Surrogate-model predictions for possibly hypothetical materials (not simulated directly):

ML-DFT-PBEsol run on Ti5Sn4 [Pnma], (111)-oriented surface finished: work function = 4.25 eV
ML-r2SCAN+rVV10 run on Li2Hf4Te9 [P321], at 300 K finished: isotopically pure lattice thermal conductivity = 1.45 W/(m K)
ML-r2SCAN+rVV10 with HSE06 band edges run on C(0001) [P6_3/mmc] contact to Li3Sb(111) [Fm-3m] (remark: this method failed a lab check) finished: electron barrier = 1.33 eV
ML-r2SCAN+rVV10 run on NaSb3Te2 [P-3m1], at 300 K finished: isotopically pure lattice thermal conductivity = 1.15 W/(m K)
ML-r2SCAN+rVV10 with HSE06 band edges run on SiSe2(010) [Ibam] deposited on ZrMo2O8(001) [C2/c] finished: valence offset (film less substrate) = 2.54 eV
ML-hybrid DFT (HSE06) run on LaY3Sc4O12 [Pnma] finished: electronic permittivity = 4.11
ML-DFT (r2SCAN) run on ZrN [P-62m], (10-10)-oriented surface finished: surface energy = 2.33 J/m2
ML-DFT (r2SCAN) run on Hf4SiC2S [I4/m] finished: plasma frequency = 3.82 eV
ML-DFT (r2SCAN) run on Cs2K2Cd3O5 [P-1] finished: mean electron mass = 0.37 m_e
ML-r2SCAN+rVV10 with HSE06 band edges run on Cu3Au(111) in contact with Mg2SiO4(100) finished: electron barrier = 3.68 eV
ML-r2SCAN+rVV10 with HSE06 band edges run on monolayer MoSi2N4 on ZrTe2 (remark: this method failed a lab check) finished: electron barrier = 1.37 eV
ML-DFT (r2SCAN) run on Ge–Sb–Se–S glass (8 at.% Ge, 37 at.% Sb, 9 at.% Se and 46 at.% S) (remark: a learned potential made the glass) finished: static dielectric constant = 18.2
ML-DFT (r2SCAN) run on TiAl on Si(110), with segregated O finished: interface energy = -0.91 J/m²
ML-HSE06 + spin-orbit coupling run on SiGe (Ge fraction 0.46875)/SiGe (Ge fraction 0.25) heterojunction (substrate: Si0.6875Ge0.3125(001)) (remark: this method failed a lab check) finished: hole barrier from the first layer into the second = 0.20 eV
ML-RPBE run on NaMg4NbGa4O12 [Ccc2], (010)-oriented surface finished: adsorption energy of Cl by RPBE = -1.56 eV
ML-r2SCAN with HSE06 band edges run on W2B on c-BN(001) (remark: this method failed a lab check) finished: electron barrier = 2.96 eV
ML-DFT (r2SCAN) run on CeSn3Te6Pd3S4 [P2_1/c] finished: energy of formation = -0.62 eV/atom
ML-r2SCAN+rVV10 run on Cs2Bi2MnS5 [Pnma] finished: estimated band gap = 1.70 eV
ML-r2SCAN+rVV10 with HSE06 band edges run on RbPSe6 [Pca21], interstitial P, in the growth that favours it most (remark: further charges may be stable) finished: formation energy with Fermi level in mid gap = 1.65 eV
ML-DFT (r2SCAN) run on Y3Fe2Al3O12 [Ia-3d], neutral Y-site vacancy, Y-rich finished: defect formation energy = 13.97 eV
ML-DFT (r2SCAN) run on Ta6SiC4 [I-42m], (102)-oriented surface finished: adsorption energy of HCOO by r2SCAN = -3.19 eV
ML-r2SCAN+rVV10 run on Ni9SnSb2 [P4/mmm], (101)-oriented surface finished: work function = 4.50 eV
ML-DFT (r2SCAN) run on ThSn [Pnma] finished: bulk modulus = 79 GPa
ML-r2SCAN+rVV10 run on BaSr3Al4Sb4O4 [Pna21] finished: mean electron mass = 0.44 m_e